We used a machine-learned model to estimate what the named method would give for every value below; these are not calculations or measurements. Some random noise has been added.

Estimated r2SCAN puts the energy of segregation (dopant at the optimal interface site minus dopant in the semiconductor) for the magnesium-on-Si substitution located at the silicon (111)/ruthenium boundary (remark: an idealized interface) at -3.5 eV.
Estimated r2SCAN solute segregation energy (energy with the dopant at its preferred interface site less that with it in the semiconductor) for barium monogermanide on silicon (111) with sodium at an interstitial site at the interface (remark: an idealized interface): about -1.2 eV.
For reference, the estimated r2SCAN segregation energy per atom (most stable interface position minus a position inside the semiconductor) for a single fluorine interstitial at the boundary between silicon (100) and a film of Ti<sub>2</sub>Pd<sub>3</sub> (remark: an idealized interface) is about -1.92 eV.
The interfacial dopant segregation energy obtained with estimated r2SCAN for substitutional boron on the Ge site at the germanium (110) face beneath a layer of gadolinium monosilicide (FeB type) (remark: an idealized interface) is -0.85 eV.
For the segregation energy (negative when the best interface site is more stable than a site inside the semiconductor) of a single tungsten interstitial at the plane of contact between Zr<sub>5</sub>Ge<sub>3</sub> and silicon (110) (remark: an idealized interface), estimated r2SCAN yields about -2.1 eV.
The estimated r2SCAN result for the segregation energy of one cobalt atom in an interstitial position located at the germanium (111)/tungsten digermanide boundary (remark: an idealized interface) is -1.8 eV.
The estimated r2SCAN functional places the segregation energy for sulfur at a site normally held by Si at an interface site in the lutetium/SiGe (100) stack (remark: an idealized interface) at -4.1 eV.
Turning to substitutional zinc on the Si site in the interfacial region of lanthanum dihydride/silicon (111) (remark: an idealized interface), the estimated r2SCAN energy of segregation (dopant at the optimal interface site minus dopant in the semiconductor) amounts to about -0.8 eV.
The segregation energy (final minus initial energy as the dopant leaves the semiconductor interior for the best interface site) obtained with estimated r2SCAN for aluminum substituting for Si at the Hf<sub>3</sub>Ge<sub>2</sub>/silicon (100) interface (remark: an idealized interface) is -1.4 eV.
According to estimated r2SCAN, the interface segregation energy (lowest-energy interface site minus semiconductor bulk site) for a-TaYO<sub>4</sub> on silicon (100) with hydrogen at an interstitial site at the interface (remark: an idealized interface; a learned potential made the glass) equals about -0.7 eV.
Evaluating the energy of segregation (dopant at the optimal interface site minus dopant in the semiconductor) for a single scandium interstitial in the interfacial region of a-In<sub>0.9</sub>P<sub>0.1</sub>O<sub>1.6</sub>/silicon (100) (remark: an idealized interface; a learned potential made the glass) with estimated r2SCAN gives about -6.2 eV.
For one lithium atom in an interstitial position at the scandium (hcp)/silicon (100) interface (remark: an idealized interface), estimated r2SCAN gives the segregation energy (best interface site versus semiconductor bulk, negative values favour pile-up) as -0.91 eV.
When tellurium occupying one Si site at the a-SiO<sub>2</sub>/SiGe<sub>3</sub> (001) interface (remark: an idealized interface; a learned potential made the glass) is treated with estimated r2SCAN, the dopant segregation energy (positive if the dopant prefers the semiconductor interior to every interface site) is about -1.4 eV.
The estimated r2SCAN value of the dopant segregation energy for the zirconium dodecaboride/silicon (110) heterointerface hosting a single tantalum interstitial (remark: an idealized interface) is -2.29 eV.
This section concerns phosphorus substituting for Ge at the boundary between germanium (100) and a film of Ca<sub>5</sub>Ge<sub>3</sub> (remark: an idealized interface), whose bulk-to-interface transfer energy (dopant energy at the best interface site minus that in the semiconductor) in estimated r2SCAN is -1.6 eV.
